Approximate values: calculated results with some random noise added.

The approximate HSE prediction for the energy relative to the main interface site (in place of P, in the interior of InP) of Te in place of As or P at the interface of In0.5Ga0.5As on InP(001) (1.43×10¹⁴ per cm²) is about 0.13 eV.
Within the approximate r²SCAN (VASP, relaxed) approximation, the segregation energy from the bulk for the boron dopant replacing silicon at site 1 of atomic plane 5 (coordinated by 4 Si) at the interface between silicon and amorphous Ti0.50Si0.50, sample 14 takes the value about -0.7 eV.
When Fe in place of Al or Ga at the interface of Al0.25Ga0.75As on GaAs(001) (1.56×10¹⁴ per cm²) is treated with approximate r²SCAN, the segregation energy (from the interior of Al0.25Ga0.75As) is about 0.0 eV.
Approximate r²SCAN puts the migration barrier (in all three dimensions) for Ca migration by the interstitial mechanism in YOF (R-3m, rhombohedral, charge +2) (remark: In r2SCAN the search met a form with two or more host atoms on other elements' sites, 2.2 eV under the path's top) at about 3.49 eV.
The approximate r²SCAN+rVV10 with HSE06 band edges data give the electron barrier for the IrO2(100)/BaSrTi2O6(100) [perovskite (110)] contact (remark: this method failed a lab check: a barrier's change between two metals on one substrate) as about 0.8 eV.
Turning to a substitutional Se atom paired with a substitutional Se atom in diamond cubic Si (Fd-3m), the approximate HSE binding energy (positive if they attract) (between neutral defects) amounts to about 1.8 eV.
The table lists the approximate r²SCAN (VASP, relaxed) shift of the electron barrier for As substituting for Si in atomic plane 3 of the interface between amorphous Ni0.50(Si,Ge)0.50 and Si0.5Ge0.5 (site 1, coordinated by 2 Ge and 2 Si, sample 1) as -0.56 eV.
The valence offset (film less substrate) for a ferroelectric orthorhombic HfO2(110)/ZnTe(110) stack, according to approximate r²SCAN+rVV10 with HSE06 band edges, is about -3.45 eV.
The short answer is that the approximate r²SCAN+rVV10 with HSE06 band edges valence offset (film less substrate) for a MgO(100)/cubic HfO2(111) stack is about 0.32 eV.
Applied to a B-on-Si substitution paired with a N-on-O antisite in Si2N2O (Cmc21), approximate r²SCAN gives the binding energy (positive if they attract) (B_Si(0) + N_O(+1) → B_Si–N_O(+1)) as 0.98 eV.
